crystal  symmetry  functional  result
hexagonal Sn3GeMg2(10-10) slab  P63/mmc, no. 194  an ML model of the study of adsorption in HSE06 (starting from r²SCAN's structures)  E_ads of CO (HSE06) -0.33 eV
monoclinic Sc2Co2In2C  C2/m, no. 12  ML-DFT-r2SCAN  rigidity modulus 41.2 GPa